Neither calculated nor measured, every value below is a machine-learned model's estimate of what the named method would find. Some random noise has been added.

The value we adopt for the surrogate HSE06 defect-pair binding energy (all species neutral, positive for attraction) of one H atom in place of a host N atom as a nearest neighbour of substitutional S on the N site in BN (F-43m) is 3.9 eV.
The surrogate r2SCAN+rVV10 functional places the film-substrate work of separation (including relaxation, with the impurity remaining on the surface where it is more stable) for Pd(001) on C-ended WC(0001) (tungsten carbide structure) with 3.4 C atoms per square nanometre between them (remark: this method has passed no lab check, and failed one on pairs that react) at 3.1 J/m2.
Checked the surrogate HSE06 pairwise binding energy for the first-neighbour pair formed by a single Ni interstitial and interstitial Sc in orthorhombic Si2N2O (remark: all defects neutral) and got 1.5 eV.
[surrogate r2SCAN] The segregation energy per atom (most stable interface position minus a position inside the semiconductor) for an interface between Au and SiGe(001) containing Mg occupying one Si site (remark: an idealized interface) is -1.6 eV.
We consider an interface holding S at a dose of 2.8e14 cm^-2 between Ag(111) and rock salt-type TaN(001) (remark: not checked against measurements), for which the surrogate r2SCAN relaxed adhesion energy (work per area to split the interface, minimized over which surface keeps the impurity) is about 0.8 J/m2.
In surrogate HSE06, the defect-pair binding energy associated with SiGe (F-43m) containing the S_i defect and the Cd-on-Ge substitution as nearest neighbours (remark: all defects neutral) is about 1.1 eV.
